These calculated values have been blurred a little, so none is exact

[approximate HSE06] wurtzite AlN, calcium replacing an aluminum atom paired with germanium on the aluminum site: binding energy with pair and constituents neutral = 4.34 eV
[approximate HSE06] β-Si3N4, Ti on Si's site next to a vacancy of Si (remark: Ti_Si–v_Si(0) can rearrange into a lower defect; the host may rearrange around Ti_Si–v_Si(0); Ti_Si–v_Si can rearrange into a lower defect; v_Si can rearrange into a lower defect): binding energy (positive if they attract) (Ti_Si(0) + v_Si(0) → Ti_Si–v_Si(0)) = 0.72 eV